Estimated by a model fitted to DFT

Compound  Functional  Remark  Work of separation [J/m^2]
fcc Pd(100)/tetragonal Cr5B3(101) interface  ML-estimated r2SCAN+rVV10  -  4.92
tetragonal Mo5Si3(110)/rhombohedral NaHF2(01-12) interface  ML-estimated r2SCAN+rVV10  this method failed a lab check: work of separation  0.95
cubic NbN(100)/orthorhombic CaAg(001) interface  ML-estimated r2SCAN+rVV10  -  1.32
Co(0001)–YSi(010) interface  ML-estimated r2SCAN+rVV10  this method has passed no lab check, and failed one on pairs that react  2.71
R-3m B13C2(0001) on Pm-3m NdB6(111)  ML-estimated r2SCAN+rVV10  -  3.24
face-centered cubic Ag(111)/fcc Co(100) interface  ML-estimated r2SCAN+rVV10  -  2.88
GaSe(0001) [P6_3/mmc]/cubic Rb2TeCl6(110) interface  ML-estimated r2SCAN+rVV10  -  0.16
tetragonal BaWO4(101)/hexagonal CdS(10-10) interface  ML-estimated r2SCAN+rVV10  -  0.59
Pm-3m VIr3(110) on R-3m KLaO2(0001)  ML-estimated r2SCAN+rVV10  this method failed a lab check: work of separation  0.58
α2-Ti3Al(10-10)/chalcopyrite AgGaTe2(110) interface  ML-estimated r2SCAN+rVV10  this method failed a lab check: work of separation  2.21
Pm-3m LaB6(111) on Pnma LaInO3(110)  ML-estimated r2SCAN+rVV10  this method failed a lab check: work of separation  1.78
cubic FeCo(110)/tetragonal ZnCN2(110) interface  ML-estimated r2SCAN+rVV10  this method failed a lab check: work of separation  1.21